Output of a DFT surrogate for materials that may not exist:

## Zn0.1875Mg0.8125Se/Hg0.1875Cd0.8125Se on InP(001)
ML-HSE06 + SOC results
remark: this method failed a lab check
CBM of the second layer relative to the first layer: -1.38 eV

## In₀.₄₃₇₅Ga₀.₅₆₂₅As/Zn₀.₇₅Mg₀.₂₅Se heterostructure, pseudomorphic on GaAs(001)
ML-HSE06 + SOC results
remark: this method failed a lab check
CBM of the second layer relative to the first layer: 0.51 eV

## Zn0.5625Mg0.4375Se/Al0.9375Ga0.0625As0.75P0.25 on Zn0.625Cd0.375Se(001)
ML-HSE06 + SOC results
remark: this method failed a lab check
CBM of the second layer relative to the first layer: -0.11 eV

## CdSe₀.₇₅Te₀.₂₅/cadmium selenide heterostructure, pseudomorphic on InAs(001)
ML-HSE06 + SOC results
remark: this method failed a lab check
CBM of the second layer relative to the first layer: -0.10 eV

## Hg₀.₅₆₂₅Cd₀.₄₃₇₅Se/mercury telluride heterostructure, pseudomorphic on InP(001)
ML-HSE06 + SOC results
remark: this method failed a lab check
CBM of the second layer relative to the first layer: 0.47 eV

## InAs₀.₃₇₅P₀.₆₂₅/Al₀.₇₅Ga₀.₂₅As₀.₄₃₇₅Sb₀.₅₆₂₅ heterostructure, pseudomorphic on InAs₀.₃₇₅P₀.₆₂₅(001)
ML-HSE06 + SOC results
remark: this method failed a lab check
CBM of the second layer relative to the first layer: 0.92 eV

## In₀.₂₅Ga₀.₇₅As₀.₁₂₅P₀.₈₇₅/In₀.₃₇₅Al₀.₆₂₅As₀.₁₂₅P₀.₈₇₅ heterostructure, pseudomorphic on GaP(001)
ML-HSE06 + SOC results
remark: this method failed a lab check
CBM of the second layer relative to the first layer: -0.39 eV

## ZnS₀.₈₇₅Te₀.₁₂₅/zinc sulfide heterostructure, pseudomorphic on Zn₀.₅₆₂₅Mg₀.₄₃₇₅S₀.₆₂₅Se₀.₃₇₅(001)
ML-HSE06 + SOC results
remark: this method failed a lab check
CBM of the second layer relative to the first layer: 0.06 eV

## Al0.4375Ga0.5625N/Mg0.125Zn0.875O on GaN(0001)
ML-HSE06 + SOC results
remark: this method failed a lab check
CBM of the second layer relative to the first layer: -0.74 eV

## In₀.₇₅Al₀.₂₅As₀.₇₅Sb₀.₂₅/aluminum arsenide heterostructure, pseudomorphic on GaAs(001)
ML-HSE06 + SOC results
remark: this method failed a lab check
CBM of the second layer relative to the first layer: 0.35 eV

## magnesium selenide/Zn₀.₁₂₅Mg₀.₈₇₅Se heterostructure, pseudomorphic on InP(001)
ML-HSE06 + SOC results
remark: this method failed a lab check
CBM of the second layer relative to the first layer: -0.11 eV

## InAs₀.₁₈₇₅P₀.₈₁₂₅/Al₀.₄₃₇₅Ga₀.₅₆₂₅As₀.₃₁₂₅Sb₀.₆₈₇₅ heterostructure, pseudomorphic on InP(001)
ML-HSE06 + SOC results
remark: this method failed a lab check
CBM of the second layer relative to the first layer: 0.79 eV

## Al₀.₃₁₂₅Ga₀.₆₈₇₅As/Zn₀.₁₈₇₅Mg₀.₈₁₂₅S heterostructure, pseudomorphic on AlAs₀.₈₇₅P₀.₁₂₅(001)
ML-HSE06 + SOC results
remark: this method failed a lab check
CBM of the second layer relative to the first layer: 0.11 eV

## indium phosphide/CdS₀.₂₅Se₀.₆₈₇₅Te₀.₀₆₂₅ heterostructure, pseudomorphic on ZnTe(110)
ML-HSE06 + SOC results
remark: this method failed a lab check
CBM of the second layer relative to the first layer: 0.01 eV

## Al₀.₃₇₅Ga₀.₆₂₅As/In₀.₂₅Ga₀.₇₅As₀.₃₇₅P₀.₆₂₅ heterostructure, pseudomorphic on GaAs(110)
ML-HSE06 + SOC results
remark: this method failed a lab check
CBM of the second layer relative to the first layer: -0.22 eV

## Zn₀.₂₅Cd₀.₇₅Se/Al₀.₃₇₅Ga₀.₆₂₅As heterostructure, pseudomorphic on Si₀.₂₅Ge₀.₇₅(001)
ML-HSE06 + SOC results
remark: this method failed a lab check
CBM of the second layer relative to the first layer: 0.86 eV

## Si₀.₂₅Ge₀.₇₅/In₀.₇₅Al₀.₂₅P heterostructure, pseudomorphic on In₀.₁₈₇₅Al₀.₈₁₂₅As(110)
ML-HSE06 + SOC results
remark: this method failed a lab check
CBM of the second layer relative to the first layer: 0.40 eV

## gallium antimonide/gallium phosphide heterostructure, pseudomorphic on GaSb(001)
ML-HSE06 + SOC results
remark: this method failed a lab check
CBM of the second layer relative to the first layer: -0.58 eV

## In₀.₃₁₂₅Al₀.₆₈₇₅As₀.₆₈₇₅P₀.₃₁₂₅/In₀.₆₂₅Al₀.₃₇₅As heterostructure, pseudomorphic on Ge(110)
ML-HSE06 + SOC results
remark: this method failed a lab check
CBM of the second layer relative to the first layer: -0.23 eV

## InAs0.1875P0.8125/Hg0.4375Mg0.5625S0.8125Se0.1875 on InP(110)
ML-HSE06 + SOC results
remark: this method failed a lab check
CBM of the second layer relative to the first layer: -0.15 eV

## Al₀.₇₅Ga₀.₂₅As/AlAs₀.₈₁₂₅Sb₀.₁₈₇₅ heterostructure, pseudomorphic on Al₀.₇₅Ga₀.₂₅As(110)
ML-HSE06 + SOC results
remark: this method failed a lab check
CBM of the second layer relative to the first layer: -0.27 eV

## germanium/In₀.₄₃₇₅Ga₀.₅₆₂₅P heterostructure, pseudomorphic on GaAs(110)
ML-HSE06 + SOC results
remark: this method failed a lab check
CBM of the second layer relative to the first layer: 0.24 eV

## Si₀.₁₈₇₅Ge₀.₈₁₂₅/Cd₀.₀₆₂₅Mg₀.₉₃₇₅S₀.₇₅Se₀.₂₅ heterostructure, pseudomorphic on Si₀.₇₅Ge₀.₂₅(001)
ML-HSE06 + SOC results
remark: this method failed a lab check
CBM of the second layer relative to the first layer: 0.17 eV

## Ge₀.₉₀₆₂₅Sn₀.₀₉₃₇₅/tin heterostructure, pseudomorphic on Ge(110)
ML-HSE06 + SOC results
remark: this method failed a lab check
CBM of the second layer relative to the first layer: -0.04 eV

## In₀.₂₅Ga₀.₇₅N/In₀.₀₆₂₅Ga₀.₉₃₇₅N heterostructure, pseudomorphic on GaN(0001)
ML-HSE06 + SOC results
remark: this method failed a lab check
CBM of the second layer relative to the first layer: 0.50 eV

## gallium arsenide/magnesium selenide heterostructure, pseudomorphic on GaAs(001)
ML-HSE06 + SOC results
remark: this method failed a lab check
CBM of the second layer relative to the first layer: 0.39 eV

## Si₀.₅Ge₀.₅/Si₀.₄₆₈₇₅Ge₀.₅₃₁₂₅ heterostructure, pseudomorphic on Si₀.₅₃₁₂₅Ge₀.₄₆₈₇₅(001)
ML-HSE06 + SOC results
remark: this method failed a lab check
CBM of the second layer relative to the first layer: 0.02 eV

## In₀.₈₇₅Ga₀.₁₂₅As/In₀.₆₂₅Al₀.₂₅Ga₀.₁₂₅As₀.₅P₀.₅ heterostructure, pseudomorphic on In₀.₁₂₅Al₀.₈₇₅Sb(001)
ML-HSE06 + SOC results
remark: this method failed a lab check
CBM of the second layer relative to the first layer: 0.52 eV

## Zn₀.₀₆₂₅Cd₀.₉₃₇₅Te/cadmium telluride heterostructure, pseudomorphic on Zn₀.₁₂₅Cd₀.₈₇₅Te(001)
ML-HSE06 + SOC results
remark: this method failed a lab check
CBM of the second layer relative to the first layer: -0.01 eV

## Zn₀.₂₅Mg₀.₇₅S/In₀.₆₈₇₅Ga₀.₃₁₂₅P heterostructure, pseudomorphic on Ge(110)
ML-HSE06 + SOC results
remark: this method failed a lab check
CBM of the second layer relative to the first layer: -0.44 eV

## AlAs₀.₇₅P₀.₂₅/GaAs₀.₆₂₅P₀.₃₇₅ heterostructure, pseudomorphic on In₀.₃₇₅Al₀.₆₂₅P(001)
ML-HSE06 + SOC results
remark: this method failed a lab check
CBM of the second layer relative to the first layer: 0.28 eV

## gallium arsenide/Al₀.₉₃₇₅Ga₀.₀₆₂₅As₀.₅Sb₀.₅ heterostructure, pseudomorphic on InP(001)
ML-HSE06 + SOC results
remark: this method failed a lab check
CBM of the second layer relative to the first layer: 0.66 eV